# Learned estimates of DFT results for materials that may not exist (not calculations)

At the ML-r2SCAN+rVV10 level, orthorhombic Zn2SnO4(101) [spinel (111)] on top of orthorhombic Ca2Sn(001) (remark: this method failed a lab check) shows an interface separation energy of 2.34 J m⁻². According to ML-r2SCAN+rVV10, quasi-harmonic to first order, Sn2Ru8Cu2Ti5Si3 (C2/m, no. 12) has a direction-averaged linear expansion coefficient αL(300 K) computed with the r2SCAN functional of 7.4 ppm/K. At the ML-DFT (r2SCAN) level, Sn2PdNb (P-6m2, no. 187) shows an estimated bandgap of 0.00 eV. According to ML-DFT (r2SCAN), a neutral Zn vacancy in CaLa2Zn4Si4 (C2/m) (Zn-rich) has a ΔEf of 0.92 eV.